ML-r2SCAN+rVV10 predicts that CePaTe₄ (Imm2) has an interband ε2 (3 eV) of 11.9. ML-r2SCAN+rVV10 predicts that KYbS2 (R-3m) has an interband ε2 (3 eV) of 0.604. ML-r2SCAN gives Ba₄ZnTeN₂ (Amm2) an interband ε2 (3 eV) of 5.35. ML-r2SCAN predicts that Rh₅Sn₇ (P312) has an interband ε2 (3 eV) of 14.7. ML-r2SCAN gives CoCu₃Al₆ (Ima2) an interband ε2 (3 eV) of 22.7. ML-r2SCAN predicts that SnIrPd₆ (P4/mmm) has an interband ε2 (3 eV) of 12.5. ML-r2SCAN predicts that Ca₂Rh₄Ge₃Bi (P3m1) has an interband ε2 (3 eV) of 8.7. ML-r2SCAN gives ScLu₃C₂Se₂ (P3m1) an interband ε2 (3 eV) of 6.20.